Estimates, from a fitted model

Columns: ML-estimated forbidden gap [electronvolts]; ML-estimated Debye characteristic temperature [K]
Ba2Zn0.18Hg0.02B2S5.2 | 3.37 236
Zn0.41SGe0.59 | 2.06 282
GeBeO2 | 3.61 472
Mn0.7Mg0.3SiO3 | 5.40 601
Y2MoO5 | 0.91 498
MgBiO2Br | 3.46 238
La1.5Sc0.5S3 | 1.95 301
LiWO4 | 3.90 330